Predictions of a model fitted to DFT:

crystal  functional  result
P-3m1 Ba3MgNb2O9(01-11) on P42/mnm CdF2(110), fit 2  ML-r2SCAN+rVV10 with HSE06 band edges  conduction band offset ΔE$_{c}$ (positive if lower in CdF$_{2}$) 1.27 eV
BaHBr(001)/BaS(100) heterojunction, coincidence cell 2  ML-r2SCAN+rVV10 with HSE06 band edges  conduction band offset ΔE$_{c}$ (positive if lower in BaS) 0.39 eV
Ba$_{2}$TiSi$_{2}$O$_{8}$(100)/NaN$_{3}$(01-12) heterojunction  ML-r2SCAN+rVV10 with HSE06 band edges  conduction band offset ΔE$_{c}$ (positive if lower in NaN$_{3}$) -1.13 eV
R-3m SrCN2(01-12) on P-4m2 AlInAs2(001) [zincblende (100)]  ML-r2SCAN+rVV10 with HSE06 band edges  conduction band offset ΔE$_{c}$ (positive if lower in AlInAs$_{2}$) 1.17 eV